Surrogate-model predictions

Formula & Space group & System & Method & Remark & Result \\
\hline
α-quartz SiO2 & - & P substituting for O paired with S in place of one O atom & ML-HSE06 & shallow levels aren't counted & energy of the 0/-1 transition above the valence band top 4.18 eV \\
HfSiO4 & I41/amd & Te migration by the interstitial mechanism, zircon-type, charge +4 & surrogate r2SCAN & - & migration energy 2.11 eV \\
zinc-blende GaP & - & F_P-Mn_Ga pair & ML-HSE06 & - & binding energy (positive if they attract) (Fermi level at the conduction band's bottom) 0.52 eV \\
θ-Al2O3 & - & Fe_Al-K_i pair & surrogate HSE06 & shallow levels aren't counted & location of ε(+2/+1) above the valence band edge 0.26 eV \\
hexagonal La2O3 & - & P_O-V_O pair, q = +3 & ML-estimated r2SCAN & - & long-range migration barrier 0.98 eV \\
HfZrO4 & Pc & N atom at an interstitial site beside a Mg atom occupying a Hf site, an ordered alloy & surrogate HSE06 & - & fixed-charge binding energy for Mg_Hf(-2) + N_i(+3) → Mg_Hf–N_i(+1) 2.39 eV \\
silicon & - & interstitial Cu next to interstitial Ni & ML-predicted HSE06 & shallow levels aren't counted & transition level below conduction band (+1/0) 0.17 eV \\
zircon, ZrSiO4 & - & Cl atom at an interstitial site beside substitutional Ca on the Si sublattice & estimated HSE06 & shallow levels aren't counted & +3/+2 transition level relative to the CBM (downward) 6.29 eV \\
3C-SiC & - & vacant Si site beside Se in place of one Si atom & ML-predicted HSE06 & shallow levels aren't counted & energy of the +1/0 transition above the valence band top 1.55 eV \\
beta-Si3N4 & P63/m & Y_Si substitution beside substitutional Nb on the Si sublattice & ML-predicted HSE06 & - & binding energy (positive if they attract) (Fermi level at the valence band's top) 0.3 eV \\
polar orthorhombic HfO2 & - & O vacancy immediately neighbouring an interstitial Co atom & ML-predicted HSE06 & - & Fermi-level-dependent binding energy at the conduction band's bottom 0.96 eV \\
ZrO2 & P21/c & interstitially diffusing Cl, q = +3, monoclinic & ML-predicted r2SCAN & - & migration barrier 2.38 eV \\
wurtzite ZnO & - & Si on Zn's site next to interstitial K & surrogate HSE06 & - & pair binding energy (Si_Zn(+2) + K_i(+1) → Si_Zn–K_i(+3)) -1.01 eV \\
rutile TiO2 & - & single Fe interstitial as a nearest neighbour of one C atom in place of a host Ti atom & ML-estimated HSE06 & - & Fermi-level-dependent binding energy at mid-gap 1.1 eV \\
litharge-type SnO & - & 1NN complex of substitutional Mn on the Sn site with Ba at a site normally held by Sn & ML-predicted HSE06 & shallow levels aren't counted & thermodynamic 0/-1 level above the valence band 0.58 eV \\
bixbyite Sc2O3 & - & interstitial C atom [+2] & ML-predicted r2SCAN & - & diffusion barrier 1.87 eV \\